Surrogate-model predictions

C15 HfMo2(100) on a C15 YPt2(100) substrate
functional: estimated r2SCAN+rVV10
ideal work of separation: 5.1 J m⁻²